Estimated by a model fitted to DFT

| crystal | functional | remark | result |
|---|---|---|---|
| Fm3̄m Th(111) on top of Pm3̄m CoAl(110) | ML-r²SCAN+rVV10 | - | work of separation (WoS) 3.3 J m⁻² |
| I4₁/amd Sn(110) on top of Fm3̄m VH₂(111) | ML-r²SCAN+rVV10 | - | work of separation (WoS) 1.2 J m⁻² |
| P4/mmm MnPt(101) on top of P4/mbm V₃B₂(100) | ML-r²SCAN+rVV10 | - | work of separation (WoS) 4.3 J m⁻² |
| Pd(001) on TaB(111) (CrB structure) | ML-r²SCAN+rVV10 | this method has passed no lab check, and failed one on pairs that react | interfacial cleavage energy 4.9 J m⁻² |